ML estimates for materials that may not exist.

With ML-DFT (r2SCAN), we obtain for InNi deposited on a-HfO$_2$ (remark: a learned potential made the glass; this method failed a lab check) an EWF of 4.01 eV.
Calculations on crystalline ZrN deposited on a-HfSiO$_4$, with 2 interfacial O atoms per nm² with ML-DFT (r2SCAN) (remark: a learned potential made the glass; this method failed a lab check) yield an EWF of 4.17 eV.
Calculations on In3Zr on amorphous SiO2 with ML-DFT (r2SCAN) (remark: a learned potential made the glass; this method failed a lab check) yield an EWF of 4.13 eV.
With ML-DFT (r2SCAN), we obtain for Ti$_3$Mo deposited on a-Al$_2$O$_3$ (remark: a learned potential made the glass; this method failed a lab check) an EWF of 3.72 eV.